Estimates from a network trained on simulations for real and hypothetical materials (not calculations):

crystal & symmetry & theory & highest phonon frequency [cm-1] \\
\hline
C15 ZrW$_2$ & - & ML-r2SCAN & 263 \\
GdVC$_2$ & R$\bar{3}$m & ML-r2SCAN & 759 \\
RaMnMoCl$_2$O$_5$ & Amm2 & ML-r²SCAN+U & 935 \\
rubidium chloride & Fm$\bar{3}$m & ML-r²SCAN+rVV10 & 175 \\
BaCu$_2$(TeO$_3$)$_2$Cl$_2$ & P$\bar{1}$ & ML-r2SCAN & 775 \\
palladium diantimonide & I4/mcm & ML-r2SCAN & 179 \\
SrCu$_2$(TeO$_3$)$_2$Cl$_2$ & P2$_1$ & ML-r2SCAN & 771 \\
zinc tantalate & R3 & ML-r2SCAN & 928 \\
Fe(H$_2$AsO$_2$)$_3$ & R$\bar{3}$ & ML-r²SCAN+rVV10 & 2684 \\
C16H17BrO4 & P21 & ML-r2SCAN & 3300 \\
Y2Th2AlC & Immm & ML-r2SCAN & 458 \\
NdAgTe$_2$ & P2$_1$/c & ML-r²SCAN+rVV10 & 161 \\
tripotassium hexafluoroaluminate & Fm$\bar{3}$m & ML-r²SCAN+rVV10 & 674 \\
Ac$_2$O$_2$(O$_2$) & C2/m & ML-r2SCAN & 815 \\
YZn$_2$ & Imma & ML-r2SCAN & 211 \\
YSiO$_2$N & C2/c & ML-r2SCAN & 1119 \\